Values estimated by a neural network for known or invented materials (not calculations).

According to ML-r2SCAN+rVV10 with HSE06 band edges, TaS2(0001)/BeO(10-10) (remark: this method failed a lab check) has a p-SBH of 2.54 eV.
According to ML-r2SCAN+rVV10 with HSE06 band edges, FeNi(101)/CaSe(100) (remark: this method failed a lab check) has a p-SBH of 2.11 eV.
According to ML-r2SCAN+rVV10 with HSE06 band edges, Au(111)/Ag2O3(010) (remark: this method failed a lab check) has a p-SBH of 1.21 eV.
According to ML-r2SCAN+rVV10 with HSE06 band edges, P-3m1 Ag2F(10-10) on I-42d CuBS2(110) (remark: this method failed a lab check) has a p-SBH of 1.04 eV.
At the ML-r2SCAN+rVV10 with HSE06 band edges level, P6/mmm LaCu2(10-10) on Fm-3m KH(110) (remark: this method failed a lab check) shows a p-SBH of 3.40 eV.
At the ML-r2SCAN+rVV10 with HSE06 band edges level, P-6m2 WC(10-10) on I-4 Cu2ZnGeTe4(001) (remark: this method failed a lab check) shows a p-SBH of 0.09 eV.
At the ML-r2SCAN+rVV10 with HSE06 band edges level, Pt2Ge(10-11)/Ag4SiO4(101) (remark: this method failed a lab check) shows a p-SBH of 1.09 eV.
According to ML-r2SCAN+rVV10 with HSE06 band edges, TiN(100)/CsF(110) (remark: this method failed a lab check) has a p-SBH of 6.27 eV.
At the ML-r2SCAN+rVV10 with HSE06 band edges level, NiSb(10-11)/tetragonal BaTiO3(110) (remark: this method failed a lab check) shows a p-SBH of 3.13 eV.
At the ML-r2SCAN+rVV10 with HSE06 band edges level, BaAg5(0001)/cubic ZrO2(111) (remark: this method failed a lab check) shows a p-SBH of 4.29 eV.
At the ML-r2SCAN+rVV10 with HSE06 band edges level, HfC(100)/rhombohedral InSe(0001) (remark: this method failed a lab check) shows a p-SBH of 1.37 eV.
At the ML-r2SCAN+rVV10 with HSE06 band edges level, RuB2(001)/GeAsSe(001) (remark: this method failed a lab check) shows a p-SBH of 1.33 eV.
At the ML-r2SCAN+rVV10 with HSE06 band edges level, AuSn(10-10)/ZnGeN2(010) (remark: this method failed a lab check) shows a p-SBH of 2.03 eV.
At the ML-r2SCAN+rVV10 with HSE06 band edges level, Re(10-11)/Ba3P14(010) (remark: this method failed a lab check) shows a p-SBH of 1.23 eV.
At the ML-r2SCAN+rVV10 with HSE06 band edges level, YGe(111)/SrF2(111) (remark: this method failed a lab check) shows a p-SBH of 7.08 eV.
According to ML-r2SCAN+rVV10 with HSE06 band edges, Pb(100)/MgSb2O6(101) (remark: this method failed a lab check) has a p-SBH of 3.06 eV.